ML estimates for known or invented materials (not simulated directly)

Calculations on the hexagonal vanadium aluminum carbide (0001)/orthorhombic perovskite gadolinium orthogallate (100) interface with ML-r2SCAN+rVV10 (remark: this method failed a lab check) yield a separation work of 2.9 J/m2.

Calculations on a neutral Cd monovacancy in cubic CdMn7O12 (μ_Cd at the Cd-rich limit) with ML-r2SCAN+U yield an energy of formation of 3.1 eV.

With ML-r2SCAN, we obtain for a-Mg0.49Si0.46Ti0.05O1.51 (remark: a learned potential made the glass) an energy of formation of -2.9 eV atom⁻¹.

With ML-r2SCAN+rVV10 with HSE06 band edges, we obtain for the andalusite-structured Al2SiO5(101)–calcium(001) interface a Schottky barrier Φn of 1.6 eV.